Estimated by a model fitted to DFT

{"compound": "Fddd TiGe₂(111)/Immm Ti₃B₄(001)", "method": "estimated r²SCAN+rVV10", "ideal work of separation [J/m²]": 3.1}
{"compound": "P4₂/mnm CrO₂(100)/I4₁/amd YSi₂(001)", "method": "estimated r²SCAN+rVV10", "ideal work of separation [J/m²]": 2.1}
{"compound": "Pmmn CuTe(001) on P42/mnm MgF2(100)", "method": "estimated r²SCAN+rVV10", "remark": "this method failed a lab check: work of separation", "ideal work of separation [J/m²]": 0.2}
{"compound": "Pm3̄m PrHg(110)/Fm3̄m NaCl(110)", "method": "estimated r²SCAN+rVV10", "remark": "this method failed a lab check: work of separation", "ideal work of separation [J/m²]": 0.8}
{"compound": "P4₂/nmc Nb₄O₅(100)/P6̄2m Pd₂Ge(101̄0)", "method": "estimated r²SCAN+rVV10", "ideal work of separation [J/m²]": 3.2}
{"compound": "P63/mmc Zr(0001) on Pm-3m MgAu(100)", "method": "estimated r²SCAN+rVV10", "ideal work of separation [J/m²]": 3.2}
{"compound": "Fd3̄m La₂Hf₂O₇(110)/Fm3̄m NaCl(110)", "method": "estimated r²SCAN+rVV10", "ideal work of separation [J/m²]": 0.6}
{"compound": "Pm3̄m TiRe(100)/Cmc2₁ MoP₂(010)", "method": "estimated r²SCAN+rVV10", "ideal work of separation [J/m²]": 4.7}
{"compound": "P6₃/mmc Ho(0001)/P6₃mc BeO(0001)A", "method": "estimated r²SCAN+rVV10", "remark": "this method failed a lab check: work of separation", "ideal work of separation [J/m²]": 1.9}
{"compound": "Pm-3m NbIr3(100) on Fm-3m MgSe(100)", "method": "estimated r²SCAN+rVV10", "remark": "this method failed a lab check: work of separation", "ideal work of separation [J/m²]": 2.1}
{"compound": "Fm3̄m Ca(110)/P6₃/mmc Ti₂GaN(0001)", "method": "estimated r²SCAN+rVV10", "ideal work of separation [J/m²]": 2.1}
{"compound": "I4₁/amd Sn(110)/C2/c Bi₂Se₃O₁₀(110)", "method": "estimated r²SCAN+rVV10", "remark": "this method failed a lab check: work of separation", "ideal work of separation [J/m²]": 0.5}
{"compound": "Pnma CoB(001)/P3̄m1 Ti₂O(011̄1)", "method": "estimated r²SCAN+rVV10", "ideal work of separation [J/m²]": 4.3}
{"compound": "P41212 SiO2(101) on P3121 GaAsO4(0001)", "method": "estimated r²SCAN+rVV10", "ideal work of separation [J/m²]": 2.6}
{"compound": "I4/mmm TiH₂(112)/P4₂/mnm TiO₂(110)", "method": "estimated r²SCAN+rVV10", "remark": "this method failed a lab check: work of separation", "ideal work of separation [J/m²]": 1.9}
{"compound": "Pt(001) on C(0001) (graphite structure)", "method": "estimated r²SCAN+rVV10", "remark": "this method failed its lab check", "ideal work of separation [J/m²]": 0.5}
{"compound": "I4₁/amd Sn(110)/I4/mmm ZrAl₃(001)", "method": "estimated r²SCAN+rVV10", "ideal work of separation [J/m²]": 1.7}
{"compound": "Pm3̄m SmRh(111)/P6₃/mmc K₃As(0001)", "method": "estimated r²SCAN+rVV10", "remark": "this method failed a lab check: work of separation", "ideal work of separation [J/m²]": 1.1}
{"compound": "P6322 Ni3N(10-11) on P42/mnm CrO2(100)", "method": "estimated r²SCAN+rVV10", "ideal work of separation [J/m²]": 2.5}
{"compound": "Fd-3m NdMg2(111) on Fd-3m Si(111)", "method": "estimated r²SCAN+rVV10", "remark": "this method failed a lab check: work of separation", "ideal work of separation [J/m²]": 3}
{"compound": "P4/nmm TaMoN(001) on P63/mmc Sr(10-10)", "method": "estimated r²SCAN+rVV10", "ideal work of separation [J/m²]": 1.2}
{"compound": "P6̄m2 TaN(101̄0)/Fm3̄m Co₂MnSi(111)", "method": "estimated r²SCAN+rVV10", "ideal work of separation [J/m²]": 2.9}
{"compound": "Cmc2₁ Bi₂GeO₅(100)/Pmc2₁ AlInN₂(010) [wurtzite (10-10)]", "method": "estimated r²SCAN+rVV10", "ideal work of separation [J/m²]": 1.5}
{"compound": "Pn3̄m Cu₂O(111)/6H SiC(0001)B", "method": "estimated r²SCAN+rVV10", "ideal work of separation [J/m²]": 2.3}
{"compound": "I4̄2m Cu₂ZnGeS₄(110)/Fm3̄m Li₂Te(110)", "method": "estimated r²SCAN+rVV10", "ideal work of separation [J/m²]": 0.5}
{"compound": "Pm-3m CsHgF3(110) on P42/mnm MgF2(110)", "method": "estimated r²SCAN+rVV10", "ideal work of separation [J/m²]": 1.1}
{"compound": "Pm3̄m TbHg(100)/Fm3̄m ThGe(100)", "method": "estimated r²SCAN+rVV10", "ideal work of separation [J/m²]": 2.1}
{"compound": "P2₁/c MoO₂(101̄)/Fm3̄m Co₂MnSi(110)", "method": "estimated r²SCAN+rVV10", "ideal work of separation [J/m²]": 1.8}
{"compound": "Fm3̄m TiN(100)/C2/m BaBiO₃(010)", "method": "estimated r²SCAN+rVV10", "remark": "this method failed a lab check: work of separation", "ideal work of separation [J/m²]": 2.9}
{"compound": "Pm3̄m ZrRu(111)/C2/m Ni₃Sn₄(100)", "method": "estimated r²SCAN+rVV10", "ideal work of separation [J/m²]": 3.8}
{"compound": "Pnma ZrPtGe(001)/Cc Cu₂GeSe₃(010)", "method": "estimated r²SCAN+rVV10", "remark": "this method failed a lab check: work of separation", "ideal work of separation [J/m²]": 1.7}
{"compound": "Fd3̄m YIr₂(100)/Cmcm La₃TaO₇(100)", "method": "estimated r²SCAN+rVV10", "remark": "this method failed a lab check: work of separation", "ideal work of separation [J/m²]": 2.4}